Note: every value here is a machine-learned estimate of the named method's result; none was calculated or measured. Some random noise has been added.

Method: estimated HSE06; property: defect-defect binding energy; structure: the first-neighbour pair formed by the Mo_Si substitutional defect and an extra vanadium atom between lattice sites in silicon (remark: all defects neutral); value: 2.9 eV.
Here the best-site segregation energy (interface minus semiconductor interior) for a single Pd interstitial at the boundary between Si(110) and a film of RhSi (remark: an idealized interface) is given by estimated r2SCAN as -1.52 eV.
The estimated HSE06 prediction for the neutral-pair binding energy (positive when the pair is more stable than its separate neutral parts) of a pair of adjacent defects in Sc2O3 (Ia-3) comprising substitutional Cu on the Sc site and the Se-on-O substitution is about 1.9 eV.
As for C at a site normally held by O directly beside an extra Ag atom between lattice sites in Y2O3, the neutral-state binding energy with estimated HSE06 comes out at 3.90 eV.
The estimated HSE06 prediction for the defect-pair binding energy of the first-neighbour pair formed by a vacancy on the Ge sublattice and a single Pt atom replacing Si in SiGe, ordered as zinc blende (the real alloy is random) (remark: all defects neutral) is 2.5 eV.
With the estimated r2SCAN functional, the interface segregation energy (referenced to the dopant inside the semiconductor, negative if the best interface site attracts it) for interstitial Mn at the buried interface of Lu (hcp)-covered Si(111) (remark: an idealized interface) works out to about -2.39 eV.
Checked the estimated HSE06 neutral-state binding energy for Cr on the Ga sublattice directly beside one Bi atom in place of a host O atom in β-Ga2O3 and got -0.6 eV.
For a system consisting of one Li atom adsorbed on the sheet next to Ge substituting for Te in monolayer MoTe2, the estimated HSE06 binding energy (cost of moving the two defects far apart, all species neutral) is 1.5 eV.
In estimated HSE06, the defect binding energy (pair and separate parts all uncharged, positive means bound) associated with substitutional Re in the first coordination shell of a vacancy left by a missing Si atom in Si is about 2.7 eV.
Within the estimated HSE06 approximation, the pair binding energy for SiGe (F-43m) containing an extra vanadium atom between lattice sites and a single Bi atom replacing Si as nearest neighbours (remark: all defects neutral) takes the value 0.04 eV.
At the estimated HSE06 level, the defect-pair binding energy (all species neutral, positive for attraction) for the centre in SnO2 (P42/mnm) resulting from the capture of an extra Cu atom between lattice sites by the Sn monovacancy is about 7.44 eV.
The value we adopt for the estimated HSE06 defect-pair binding energy (all species neutral, positive for attraction) of the nearest-neighbour pair of Cu at a site normally held by Ge and one Nb atom in place of a host Ge atom in SiGe, ordered as zinc blende (the real alloy is random) is 1.2 eV.
For a layer of Fe(110) on a substrate of NiGe(210) (MnP structure) with 0.20 ML of H sandwiched between them (remark: this method has passed no lab check, and failed one on pairs that react), the film-substrate work of separation (including relaxation, with the impurity remaining on the surface where it is more stable) at the estimated r2SCAN+rVV10 level of theory is 2.7 J/m².
We report the estimated HSE06 defect-pair binding energy (all species neutral, positive for attraction) for the centre in CeO2 (Fm-3m) resulting from the capture of an extra O atom between lattice sites by a vacancy left by a missing Ce atom as 0.5 eV.
The estimated r2SCAN result for the interface segregation energy (lowest-energy interface site minus semiconductor bulk site) of Sb on the Si sublattice at the interface that Si(001) forms with amorphous Ba0.8La0.2O1.1 (remark: an idealized interface; a learned potential made the glass) is about 0.01 eV.
Property: interfacial dopant segregation energy; system: substitutional As on the Si site at the interface of CuAl on Si(110) (remark: an idealized interface); estimated r2SCAN value: -1.3 eV.
